ML-r2SCAN meta-GGA gives a (11-24)-oriented Zr2Pt surface (No. 194) a surface energy γ of 1.75 J m⁻².
ML-r2SCAN meta-GGA gives the (110) surface of CrRuOs (Cmcm) a surface energy γ of 2.82 J m⁻².